## titanium boride TiB in #187
ML-r²SCAN results
average linear thermal expansion coefficient at 300 K: 5.9 ppm/K

## Mo(111) contact to monolayer MoSi2N4
ML-r²SCAN+rVV10 results
rigid work of separation: 0.54 J/m²